{"formula": "Ce2PdSc3Se6Te3", "sg": "No. 8", "xc": "ML-r2SCAN+rVV10", "estimated band gap [eV]": 0.00}
{"formula": "amorphous chromium-silicon-nitrogen-bromine (5 at.% Cr, 28 at.% Si, 47 at.% N and 20 at.% Br, 2.401 g/cc)", "xc": "ML-r2SCAN+rVV10", "remark": "a learned potential made the glass", "Young's modulus [GPa]": 130}
{"formula": "tetragonal V5Si3(110) contact on rhombohedral La4Ti3O12(0001)", "xc": "ML-r2SCAN+rVV10 with HSE06 band edges", "remark": "this method failed a lab check", "electron barrier [eV]": 0.36}
{"formula": "stack with a mixed oxide of boron (75%) and mercury (25%) between amorphous SiO2 and amorphous HfO2", "xc": "ML-r2SCAN", "remark": "a learned potential made the glass; this method failed a lab check; the HfO2 is largely crystalline", "threshold shift [V]": -0.569}
{"formula": "B2C2Ca", "sg": "No. 140", "case": "N atom occupying a C lattice site", "xc": "ML-HSE06", "remark": "further charges may be stable", "transition level above valence band (+1/0) [eV]": 0.94}
{"formula": "monolayer MoSi2N4 on Pt(110)", "xc": "ML-r2SCAN+rVV10 with HSE06 band edges", "remark": "this method failed a lab check", "electron barrier [eV]": 0.45}
{"formula": "cobalt-chromium-boron metallic glass (80 at.% Co, 3 at.% Cr and 17 at.% B)", "xc": "ML-r2SCAN", "remark": "a learned potential made the glass", "density [g/cm³]": 8.41}
{"formula": "Cl16Fr3NaRb12", "sg": "No. 146", "xc": "ML-r2SCAN+rVV10", "estimated band gap [eV]": 5.16}
{"formula": "amorphous Ga9Ta7Te84", "xc": "ML-r2SCAN with HSE06's shift", "remark": "a learned potential made the glass; this method failed a lab check", "estimated Tauc gap [eV]": 0.67}
{"formula": "Ca2Sc3NiSn3Au", "sg": "P1", "xc": "ML-r2SCAN", "plasma frequency [eV]": 0.96}
{"formula": "GeHfO6Ti", "sg": "No. 33", "xc": "ML-r2SCAN", "formation energy [eV/atom]": -2.97}
{"formula": "amorphous Zr46Hf24Al23Lu7 oxide", "xc": "ML-r2SCAN+rVV10", "remark": "a learned potential made the glass", "Young's modulus [GPa]": 142}